Neural-network predictions for possibly hypothetical materials (not first-principles results):

Task: estimate the ML-r2SCAN result for AcTa3(AsO4)6 (space group P-1).
Answer: enthalpy of formation -2.1 eV per atom

Q: What does ML-r2SCAN give for Sc2MnB (space group Fmmm)?
A: The enthalpy of formation is -0.2 eV per atom.

Task: estimate the ML-r2SCANh result for Mg16BeGeTe8S10 (space group Fmm2).
Answer: enthalpy of formation -1.3 eV per atom

Task: estimate the ML-vdW-DF-cx result for YAsSe (space group P4/nmm).
Answer: enthalpy of formation -1.5 eV per atom